Output of a DFT surrogate for possibly hypothetical materials (not calculations).

With ML-r²SCAN, we obtain for monoclinic ordered BeGeAs0.5P1.5 in C2, No. 5 an estimated E_gap of 1.04 eV. With ML-r²SCAN, we obtain for cubic InHfAuZn in F-43m, No. 216 an E_f of -0.24 eV atom⁻¹. Calculations on orthorhombic CaFe2O4 in Pmmn, No. 59 (300 K) with ML-r2SCAN+U yield an isotopically pure κph of 7.5 W m⁻¹ K⁻¹. Calculations on C10H10O2S2 in P21 with ML-r2SCAN+rVV10 yield a conduction-band effective mass of 4.3 m₀. Calculations on amorphous Se0.44Ge0.31Sb0.25 with ML-r²SCAN (remark: a learned potential made the glass) yield a zero-frequency dielectric constant of 24.2. With ML-r²SCAN, we obtain for triclinic BaSc3Mn3Po2Rh3 in P1, No. 1 a plasma energy ħω_p of 1.55 eV. Calculations on a (116)-oriented tetragonal In2AlP3 surface in I-4m2, No. 119 (from the bulk band edges) with ML-r²SCAN yield an IP of 5.52 eV. With ML-r²SCAN, we obtain for a Rh2Sn/InAlP2(110) Schottky contact an interface energy per unit area of 0.22 J/m^2. With ML-r²SCAN, we obtain for orthorhombic Si6ZrAg in Pmm2, No. 25 a plasma energy ħω_p of 3.84 eV. With ML-r²SCAN, we obtain for a (010)-oriented orthorhombic Cs2PdSe2 surface in Immm, No. 71 a surface energy γ of 0.40 J/m^2. Calculations on triclinic Mn2SiO5 in P-1, No. 2 with ML-r²SCAN (remark: without LO-TO splitting) yield a highest-frequency Γ mode without LO–TO splitting of 975 cm^-1. Calculations on rhombohedral Ir3In2S2 in R-3m, No. 166 with ML-HSE yield an estimated E_gap of 0.00 eV. With ML-r²SCAN, we obtain for tetragonal Al2CrS4 in I-4, No. 82 (remark: without LO-TO splitting) a highest-frequency Γ mode without LO–TO splitting of 463 cm^-1. With ML-r²SCAN, we obtain for amorphous Bi78Zn22 oxide (remark: a learned potential made the glass) a zero-frequency dielectric constant of 23.5. With ML-RPBE, we obtain for a (010)-oriented orthorhombic Y2Co3Si5 surface in Ibam, No. 72 a RPBE adsorption energy of N of -0.59 eV. With ML-HSE, we obtain for a N_O center in monoclinic NaPrO2 in P21/c, No. 14 (remark: further charges may be stable; 4f levels left out) a (0/-) thermodynamic transition level above the valence band edge of 2.16 eV.